These calculated values have been blurred a little, so none is exact

Calculations on the N_O–Cuᵢ center in m-HfO₂ with approximate DFT-HSE06 (remark: the host may rearrange around N_O–Cu_i(+6); N_O–Cu_i(+6) may not be converged; N_O–Cu_i(+5) may not be converged) yield a (+6/+5) charge transition level above the VBM of 0.68 eV.
Calculations on the C_Si–Clᵢ center in diamond cubic Si in Fd3̄m with approximate DFT-HSE06 (remark: the host may rearrange around C_Si–Cl_i(0)) yield a (+1/0) charge transition level above the VBM of 1.1 eV.
Calculations on the Fe_Ga–Li_Ga center in β-Ga₂O₃ with approximate DFT-HSE06 yield a (0/-1) charge transition level above the VBM of 1.16 eV.
Calculations on the Mg_Si–Mg_Si center in 4H-SiC with approximate DFT-HSE06 (remark: Mg_Si–Mg_Si can rearrange into a lower defect) yield a (+1/0) charge transition level above the VBM of 0.61 eV.
Calculations on O on N's site next to a vacancy of N in Si2N2O in Cmc21 with approximate DFT-HSE06 yield a (0/-1) charge transition level above the VBM of 5.3 eV.